Predictions of a model fitted to DFT for known or invented materials (not first-principles results)

[ML-DFT (r2SCAN)] monoclinic GaRhLa2 in P21/m, (100) surface plane: surface energy γ = 0.77 J/m2